Estimates for ideal, clean interfaces

According to estimated r²SCAN+rVV10, the Hf (10-10)/ZnSiO3 (100) interface (remark: this method failed a lab check: work of separation) has an interface separation energy of 3.24 J/m2.
At the estimated r²SCAN+rVV10 level, Ir(001) on TiC(001) (rock salt structure) (remark: this method has passed no lab check, and failed one on pairs that react) shows a work of interfacial separation per unit area of 3.97 J/m2.
According to estimated r²SCAN+rVV10, the Rb2Se3 (010)/Si (100) interface has an interface separation energy of 0.83 J/m2.
According to estimated r²SCAN+rVV10, Pm-3m ZrRu(110) on Fd-3m Si(110) (remark: this method failed a lab check: work of separation) has an interface separation energy of 3.85 J/m2.
According to estimated r²SCAN+rVV10, a CoAl (110)/WB (112) (α-MoB structure) stack (remark: this method has passed no lab check, and failed one on pairs that react) has a work of interfacial separation per unit area of 3.95 J/m2.
According to estimated r²SCAN+rVV10, the Hf2Si (101)/Ir (100) interface has an interface separation energy of 5.44 J/m2.
At the estimated r²SCAN+rVV10 level, the Ru (10-11)/Cu (111) interface shows an interface separation energy of 3.98 J/m2.
According to estimated r²SCAN+rVV10, Fm-3m Pd(110) on P4/nmm BiOCl(001) (remark: this method failed a lab check: work of separation) has an interface separation energy of 0.82 J/m2.
At the estimated r²SCAN+rVV10 level, the CuAu (001)/Cu3Al (021) interface shows an interface separation energy of 3.1 J/m2.
According to estimated r²SCAN+rVV10, the RuO2 (100)/CrSi2 (10-10) interface (remark: this method failed a lab check: work of separation) has an interface separation energy of 4.05 J/m2.
At the estimated r²SCAN+rVV10 level, the InBi (001)/KLaTe2 (10-14) interface (remark: this method failed a lab check: work of separation) shows an interface separation energy of 0.38 J/m2.
According to estimated r²SCAN+rVV10, the BiCuS2 (001)/LaAsTe (001) interface has an interface separation energy of 0.67 J/m2.
At the estimated r²SCAN+rVV10 level, the hexagonal Co (10-11)/CuSbS2 (001) interface (remark: this method failed a lab check: work of separation) shows an interface separation energy of 2.35 J/m2.
At the estimated r²SCAN+rVV10 level, the Bi (0001)/AlNbO4 (110) interface (remark: this method failed a lab check: work of separation) shows an interface separation energy of 0.39 J/m2.
At the estimated r²SCAN+rVV10 level, P4/nmm PrSF(001) on I-42m Cu2CdSnTe4(001) shows an interface separation energy of 0.43 J/m2.
At the estimated r²SCAN+rVV10 level, P63/mmc Ti3Al(0001) on R-3c InF3(01-12) (remark: this method failed a lab check: work of separation) shows an interface separation energy of 2.82 J/m2.